# Approximate values from a learned model for materials that may not exist

[ML-r2SCAN meta-GGA] Pt9ZnSn2 (Cc), (20-1) surface: work function = 5.07 eV
[ML-r2SCAN meta-GGA] Ti₂CuAl(112) slab (P4/mmm): work function = 4.18 eV